formula	space group	functional	ionization potential [eV]
(01-12)-oriented NiGeO₃ surface	R-3, no. 148	ML-r2SCAN	6.23